Output of a DFT surrogate for known or invented materials:

compound  space group  case  theory  diffusion energy barrier [eV]
V<sub>2</sub>Ga<sub>6</sub>PPd<sub>8</sub>Rh<sub>16</sub>  C2/m  vacancy-mediated vanadium self-diffusion, path: the easiest  ML-r²SCAN on a learned potential's paths  2.3